Provenance: each value below was estimated by a machine-learned model emulating the named method, and none was calculated or measured. Some random noise has been added.

Here the binding energy (neutral pair relative to its separate neutral parts, positive if bound) for one Be atom in place of a host Si atom with a single Li atom replacing Ge as its nearest neighbour in SiGe (F-43m) is given by ML-HSE06 as 1.7 eV.
Estimated neutral-pair binding energy (positive when the pair is more stable than its separate neutral parts) for the C-on-Ge substitution paired with the Ni interstitial at nearest-neighbour distance in SiGe (F-43m) (ML-HSE06): 0.2 eV.
With ML-HSE06, the incremental binding energy (separate cluster and interstitial minus the combined complex, all neutral) for one Zr atom in an interstitial position held at a vacant site bordered by three Be in substitutional positions in silicon is 3.12 eV.
Entry for Si (Fd-3m) containing interstitial Cr attached to a complex of one vacancy and four P on adjoining lattice sites: ML-HSE06 attachment energy (one extra neutral interstitial joining a neutral cluster, positive if bound) = about 2.21 eV.
With the ML-HSE06 functional, the total complex binding energy (summed formation energies of the neutral constituents minus that of the neutral cluster) for a vacancy with three Be and one B on neighbouring lattice sites in germanium works out to 2.0 eV.
Our ML-HSE06 estimate of the neutral binding energy (referenced to the two isolated neutral defects, positive if pairing is favoured) for Ba on the Si sublattice immediately neighbouring the W_Si substitutional defect in SiGe (F-43m) is about 1.08 eV.
System: Br on a host lattice site next to B at a site normally held by Si in Si; functional: ML-HSE06; neutral complex binding energy: 1.5 eV.
The defect binding energy (pair and separate parts all uncharged, positive means bound) obtained with ML-HSE06 for an interstitial O atom and the Se_Ge substitutional defect on neighbouring sites in germanium is about 0.56 eV.
With ML-HSE06, the interstitial detachment energy (cost of moving the added interstitial far from the cluster, all species neutral) for a single Co interstitial added to a vacancy decorated with two P on adjacent substitutional sites in germanium is about 4.0 eV.
The ML-HSE06 number for the defect-defect binding energy of one Cr atom in an interstitial position immediately neighbouring a single Ti atom replacing Si in Si (remark: all defects neutral) is 1.8 eV.
